Read every value below as a machine-learned estimate of what the stated method would give, not as a calculation or measurement. Some random noise has been added.

For reference, the surrogate r2SCAN segregation energy (dopant energy at the best interface site minus that inside the semiconductor) for an extra Zn atom between lattice sites at the plane of contact between amorphous ScTaO4 and Si(001) (remark: an idealized interface; a learned potential made the glass) is -1.2 eV.
For a single Be atom replacing Si at the interface of Si(001) with an overlayer of Ti3Sb (remark: an idealized interface), the segregation energy expected from surrogate r2SCAN is -2.0 eV.
For a system consisting of an interface between TaGe2 and Ge(110) containing one S atom in an interstitial position (remark: an idealized interface), the surrogate r2SCAN best-site segregation energy is about -1.9 eV.
In the surrogate r2SCAN description of the Bi-on-Ge substitution at the junction of ScIr2 and Ge(111) (remark: an idealized interface), the bulk-to-interface transfer energy (dopant energy at the best interface site minus that in the semiconductor) is about -1.20 eV.
